CoNi3 intermetallic (space group P6_3/mmc), (0001) surface plane; ML-r2SCAN; surface energy per unit area 2.1 J m⁻²
amorphous Sb30Te70; ML-r2SCAN+rVV10 (remark: a learned potential made the glass); formation energy E_f 0.0 eV atom⁻¹
ScFe2BC (space group Cmcm), (010) surface; an ML model of the study of adsorption in HSE06+D4 (starting from r2SCAN's structures); energy of adsorption of CO from the D4-corrected HSE06 hybrid functional -2.3 eV
Pt solute in Au at 650 K; ML-r2SCAN; ΔG_seg at grain boundaries -0.1 eV
AuGa2–silicon (001) interface, with segregated B; ML-r2SCAN; interfacial energy γ 0.9 J m⁻²
aluminum (111) on a molybdenum disilicide-type tungsten disilicide (001) substrate; ML-r2SCAN+rVV10 (remark: this method failed a lab check); interfacial cleavage energy 2.5 J m⁻²
iron diphosphide (101) deposited on sodium bromide (100); ML-r2SCAN+rVV10 (remark: this method failed a lab check); work of separation (WoS) 0.4 J m⁻²
GaPSb (81.25% Sb)/In0.8125Al0.0625Ga0.125P heterojunction, strained to InAs (001); ML-HSE06+SOC (remark: this method failed a lab check); Ev(GaP0.1875Sb0.8125) - Ev(In0.8125Al0.0625Ga0.125P) 0.7 eV
a-Ge7As10Sb9S74 (at.%); ML-r2SCAN+rVV10 (remark: a learned potential made the glass); material density 2.9 g/cm³
Sr3Y2P4 (strontium yttrium phosphide) (space group Pnnm), La(Sr); ML-r2SCAN+rVV10 with HSE06 band edges (remark: further charges may be stable); (+1/0) defect level above the top of the valence band 1.3 eV
Ba7BiO48Ru16 (space group P31m), Dy dopant on a Ru site; ML-HSE06 (remark: further charges may be stable; 4f levels left out); (+1/0) defect level above the top of the valence band 0.6 eV
amorphous Al78Lu22 oxynitride with 5% N; ML-r2SCAN with HSE06's shift (remark: a learned potential made the glass; this method failed a lab check); estimated Eg (Tauc) 5.2 eV
zirconium silicon telluride/monolayer titanium trisulfide; ML-r2SCAN+rVV10; unrelaxed interfacial cleavage energy 0.3 J m⁻²
Te2SO7 (space group Pmn2_1), Br(O), in the growth limit that most favours this defect; ML-r2SCAN+rVV10 with HSE06 band edges (remark: further charges may be stable); defect formation energy with EF halfway between the VBM and CBM 1.6 eV
Rb6Zn5Br2Cl14 (space group I4mm); ML-r2SCAN; r2SCAN high-frequency relative permittivity 2.7
Mn2Si13Ge11As4 (space group Cmc2_1); ML-r2SCAN; bulk modulus B 77 GPa
a-Ge50Te23Se27 (at.%); ML-r2SCAN with HSE06's shift (remark: a learned potential made the glass; this method failed a lab check); estimated Eg (Tauc) 0.5 eV
Sr2GaGeN (space group P2_1/m), Fe(Ga), in the growth limit that most favours this defect; ML-r2SCAN with HSE06 band edges (remark: further charges may be stable); defect formation energy with EF halfway between the VBM and CBM 1.4 eV
Hf2FeRu3Al2 intermetallic (space group P3m1); ML-r2SCAN; ΔHf -0.5 eV atom⁻¹
ZnS0.125Se0.875/In0.5625Al0.4375P on In0.5625Al0.4375P(110); ML-HSE06+SOC (remark: this method failed a lab check); Ev(ZnS0.125Se0.875) - Ev(In0.5625Al0.4375P) -0.3 eV
a-Ge5Sb35Se60 (at.%); ML-r2SCAN+rVV10 (remark: a learned potential made the glass); Young modulus 19 GPa
SrZr0.5Hf0.5O3/K0.5Na0.5TaO3 on SrTiO3(001); an ML model of a dielectric-dependent hybrid+SOC (remark: this method failed a lab check); Ev(SrZr0.5Hf0.5O3) - Ev(K0.5Na0.5TaO3) -0.1 eV
SiNiMo3Pd (space group Pmmm); ML-r2SCAN; plasma frequency 4.1 eV
PrRu3B2 (praseodymium ruthenium boride) (space group P6/mmm); ML-r2SCAN; ΔHf -0.4 eV atom⁻¹